Values estimated by a neural network for known or invented materials (not simulated directly).

Task: estimate the ML-DFT-r2SCAN result for Ga4RhLa [P3m1, #156].
Answer: estimated band-gap energy 0.00 eV

Task: estimate the ML-r²SCAN+rVV10 with HSE06 band edges result for Cu3Sn(100) [Pmmn] on SrAgP(10-10) [P6_3/mmc], fit 2 (remark: this method failed a lab check).
Answer: n-type Schottky barrier height 1.03 eV

Task: estimate the ML-r²SCAN+rVV10 result for BaCs2F4 [Pbam, #55].
Answer: G 11.1 GPa

Task: estimate the ML-DFT-r2SCAN result for Ge2As2S7 [Pna2_1, #33].
Answer: hole mass 3.3 m₀

Q: What does ML-r²SCAN+rVV10 give for the MnSb2Te4 bilayer (remark: this method failed a lab check)?
A: The W_sep is 0.314 J/m².

Q: What does ML-DFT-r2SCAN give for Y solute in Ni at 450 K?
A: The grain boundary segregation free energy is -1.70 eV.

Task: estimate the ML-DFT-r2SCAN result for PtFeTa2 [P4/mmm, #123].
Answer: estimated band-gap energy 0.00 eV

Task: estimate the ML-r²SCAN with HSE06 band edges result for Sc_Ba in orthorhombic barium indate (under the most favorable growth conditions for the defect) (remark: further charges may be stable).
Answer: defect formation energy at mid-gap 0.68 eV

Task: estimate the ML-DFT-r2SCAN result for RhFeRe6 [Cmmm, #65].
Answer: G 168 GPa

Task: estimate the ML-r²SCAN+rVV10 with HSE06 band edges result for BaO(100) [Fm-3m] with a TiO2(110) [P4_2/mnm] overlayer, fit 2.
Answer: valence band offset E_v(film) − E_v(substrate) -2.32 eV

Q: What does ML-DFT-r2SCAN give for Co16Ti2P11 [I-4m2, #119]?
A: The unscreened plasma frequency is 1.62 eV.

Q: What does ML-DFT-r2SCAN give for Hg2BeSiAsPSe2 [Pmm2, #25]?
A: The estimated band-gap energy is 0.49 eV.

Task: estimate the ML-r²SCAN, quasi-harmonic to first order result for PdNb2Sc [P4/mmm, #123].
Answer: r2SCAN-calculated average linear thermal expansivity at room temperature 8.8 10⁻⁶/K

Q: What does ML-r²SCAN with HSE06 band edges give for Y_Cs in TaCsB2O6 [Pmn2_1, #31] (remark: further charges may be stable)?
A: The (1+/0) defect level above the top of the valence band is 4.62 eV.

Task: estimate the ML model of the study of adsorption in HSE06+D4 (starting from r²SCAN's structures) result for a (111) slab of Rh2MnZr [P4/mmm, #123].
Answer: HSE06-D4 adsorption energy of HCOO -2.98 eV

Task: estimate the ML-DFT-r2SCAN result for Ir2ScSi2 [P4/nmm, #129].
Answer: G 56 GPa

Task: estimate the ML-r²SCAN+rVV10 result for amorphous Si0.74Sr0.26OxNy (N/(N+O) = 0.26) (remark: a learned potential made the glass).
Answer: energy of formation -2.56 eV/atom

Task: estimate the ML-DFT-r2SCAN result for the interface between Zr3Ni and amorphous HfO2 (remark: a learned potential made the glass).
Answer: unrelaxed work of adhesion 3.54 J/m²

Task: estimate the ML model of a dielectric-dependent hybrid with spin–orbit coupling result for a PbTiO3/KNbO3 heterostructure on NdScO3(001) (remark: this method failed a lab check).
Answer: conduction band offset E_c(second layer) − E_c(first layer) -0.41 eV

Task: estimate the ML-DFT-r2SCAN result for Ni6NbTi5 [Immm, #71].
Answer: enthalpy of formation -0.31 eV/atom

Task: estimate the ML-r²SCAN+rVV10 result for Pb2Pd3Sb [P6_3/mmc, #194].
Answer: enthalpy of formation -0.35 eV/atom

Task: estimate the ML-r²SCAN+rVV10 result for a (01-12) slab of Sr3Te2Se [P-3m1, #164].
Answer: surface formation energy 0.46 J/m²

Q: What does ML-DFT-r2SCAN give for FeLuGe2 [Immm, #71]?
A: The unscreened plasma frequency is 2.52 eV.

Task: estimate the ML-r²SCAN with HSE06's shift result for amorphous B0.39Al0.39P0.22O1.72 (remark: a learned potential made the glass; this method failed a lab check).
Answer: estimated optical band gap (Tauc) 7.25 eV